Machine-learning estimates, not calculations

1. wurtzite AlN, As_N-Si_Al complex: ML-predicted HSE06 (remark: shallow levels aren't counted) ε(+3/+2) − E_V 0.07 eV
2. monoclinic HfO2, interstitial Cu next to interstitial F: ML-HSE06 (remark: shallow levels aren't counted) transition level for 0/-2 relative to the VBM 5.06 eV